According to ML-r²SCAN+rVV10 with HSE06 band edges, NaF(100) on NaAlF<sub>4</sub>(010) has a ΔE<sub>v</sub> (NaF relative to NaAlF<sub>4</sub>) of 1.11 eV.
According to ML-r²SCAN+rVV10 with HSE06 band edges, R-3m CuRhO2(10-14) on I41/a SrAu2O4(100) has a ΔE<sub>v</sub> (CuRhO<sub>2</sub> relative to SrAu<sub>2</sub>O<sub>4</sub>) of 0.71 eV.
At the ML-r²SCAN+rVV10 with HSE06 band edges level, AgLaOS(001) on Si(110), coincidence cell 2 shows a ΔE<sub>v</sub> (AgLaOS relative to Si) of -0.39 eV.
At the ML-r²SCAN+rVV10 with HSE06 band edges level, SiO<sub>2</sub>(001) [P4<sub>1</sub>2<sub>1</sub>2] on NaF(100) shows a ΔE<sub>v</sub> (SiO<sub>2</sub> relative to NaF) of 0.22 eV.